- tetragonal RhMg<sub>4</sub> (I4/m): ML-r2SCAN permittivity at 633 nm (ε2) 19
- tetragonal Ga<sub>2</sub>InLa (P4mm): ML-r2SCAN permittivity at 633 nm (ε2) 28
- tetragonal Ir<sub>5</sub>MnLu<sub>4</sub> (P4/mmm): ML-r2SCAN permittivity at 633 nm (ε2) 14
- Ni5InAl4 (P4/mmm): ML-r2SCAN permittivity at 633 nm (ε2) 9
- Mn2Fe4Ge2C (I4/mmm): ML-r2SCAN permittivity at 633 nm (ε2) 21
- orthorhombic Ru<sub>7</sub>Fe (Fmmm): ML-r2SCAN permittivity at 633 nm (ε2) 46
- orthorhombic CoMoTa<sub>4</sub> (Cmmm): ML-r2SCAN permittivity at 633 nm (ε2) 31
- tetragonal ZnNi<sub>8</sub> (I4/mmm): ML-r2SCAN permittivity at 633 nm (ε2) 21
- Rh2GaAl (I4/mmm): ML-r2SCAN permittivity at 633 nm (ε2) 14
- orthorhombic PtFeSi (Pnma): ML-r2SCAN permittivity at 633 nm (ε2) 22
- hexagonal In<sub>3</sub>Ta (P-6m2): ML-r2SCAN permittivity at 633 nm (ε2) 28
- TaW4 (R-3m): ML-r2SCAN permittivity at 633 nm (ε2) 25
- orthorhombic Zn<sub>6</sub>Mg<sub>5</sub> (Cmmm): ML-r2SCAN permittivity at 633 nm (ε2) 33
- orthorhombic Yb<sub>6</sub>SrBa<sub>2</sub>Se<sub>12</sub> (Pnma): ML-r2SCAN+rVV10 permittivity at 633 nm (ε2) 1
- ScTi3B12IrPt3 (R3m): ML-r2SCAN permittivity at 633 nm (ε2) 22
- Ba2MgNbO6 (Fm-3m): ML-r2SCAN permittivity at 633 nm (ε2) 0